# Approximate values from a learned model for possibly hypothetical materials

compound & symmetry & case & functional & remark & result \\
\hline
Ni2ZrSb & P6/mmm & - & ML-PBEsol & - & formation energy -0.55 eV/atom \\
MgSiN$_2$ (100)/Au (111) interface & - & - & ML-r2SCAN+rVV10 with HSE06 band edges & - & electron barrier 3.67 eV \\
trigonal Ba$_3$P$_6$O$_6$N$_8$ & P-3, no. 147 & substitutional C impurity at the N site & ML-r2SCAN with HSE06 band edges & further charges may be stable & transition level above valence band (0/-1) 1.54 eV \\
InAs0.5625P0.4375/GaAs0.5Sb0.5 on InP(001) & - & - & ML-HSE06 with spin–orbit coupling & this method failed a lab check & electron barrier from the first layer into the second 0.42 eV \\
tetragonal Au$_{24}$Mo$_8$Nb$_{12}$Y$_{16}$Tb$_5$(114) slab & I4/mmm, no. 139 & - & ML-r2SCAN & - & work function 3.69 eV \\
tetragonal KNaMo$_2$O$_6$ (potassium sodium molybdenum oxide) & P4/mmm, no. 123 & - & ML-HSE06 & - & predicted band gap 0.00 eV \\
monoclinic AlSr$_2$GeP & P2$_1$/m, no. 11 & substitutional N impurity at the Ge site & ML-r2SCAN+rVV10 with HSE06 band edges & further charges may be stable & transition level above valence band (0/-1) 0.58 eV \\
monoclinic Yb$_2$WO$_6$ (ytterbium tungsten oxide) & P2/c, no. 13 & - & ML-r2SCAN & - & electron effective mass 37 m_e \\
CdInSbSe & Pmn21 & temperature: 300 & ML-r2SCAN+rVV10 & - & mean lattice thermal conductivity with one isotope of each element at 300 K by the Boltzmann equation in r2SCAN 5.2 W/(m K) \\
cubic HgCd$_3$Te$_4$ (mercury cadmium telluride) & P-43m, no. 215 & substitutional Eu impurity at the Hg site & ML-r2SCAN+rVV10 with HSE06 band edges & further charges may be stable & transition level above valence band (+1/0) 0.25 eV \\
hexagonal HfZrBiP (hafnium zirconium bismuth phosphide) & P6$_3$mc, no. 186 & - & ML-r2SCAN & - & shear modulus 69 GPa \\
rhombohedral Pr$_8$Si$_3$CS$_4$ & R-3m, no. 166 & - & ML-r2SCAN & - & shear modulus 44.4 GPa \\
trigonal HfSe$_2$ (0001) covered by tetragonal Hf$_3$Te$_2$ (001) & - & - & ML-r2SCAN+rVV10 with HSE06 band edges & this method failed a lab check & electron barrier 0.14 eV \\
trigonal CaMg$_2$As$_2$ (calcium magnesium arsenide) & P-3m1, no. 164 & substitutional Ce impurity at the Mg site & ML-r2SCAN with HSE06 band edges & further charges may be stable & transition level above valence band (+1/0) 1.69 eV \\
Tm2Mn4SiGeN2 & Cmcm & - & ML-r2SCAN & - & shear modulus 79 GPa \\
Ca4Ga7AlO16 & Pmn21 & (210) surface, from the bulk band edges & ML-HSE06 & - & ionization potential 7.48 eV \\
SrCoO2 & Pnma & Ni on Co's site & ML-DD-RSH-CAM & further charges may be stable & transition level above valence band (0/-1) 3.80 eV \\
orthorhombic intermetallic Ga$_5$CuAl$_6$ & Cmmm, no. 65 & - & ML-r2SCAN & - & predicted band gap 0.00 eV \\
Np2ReBr3F8 & I-4 & - & ML-r2SCAN+rVV10 & - & predicted band gap 0.51 eV \\
Gd4Cr4GeO20 & I41/a & - & ML-HSE06 & - & predicted band gap 3.20 eV \\
cubic IrP$_3$ (100) deposited on tetragonal AlInP$_2$ (100) [zincblende (110)], coincidence cell 2 & - & - & ML-r2SCAN+rVV10 & this method failed a lab check & work of separation 1.64 J/m² \\
monoclinic K$_4$RaWO$_6$ (potassium radium tungsten oxide) & C2, no. 5 & (10-1) slab & ML-r2SCAN+rVV10 & - & ionization potential 3.02 eV \\
orthorhombic BaLa$_2$Y$_8$O$_{11}$ (barium lanthanum yttrium oxide) & Imm2, no. 44 & (101) slab & ML-r2SCAN+rVV10 & - & surface energy 1.08 J/m2 \\
B$_{0.52}$Hf$_{0.48}$O$_{1.74}$ glass & - & - & ML-r2SCAN+rVV10 & a learned potential made the glass & formation energy -3.16 eV/atom \\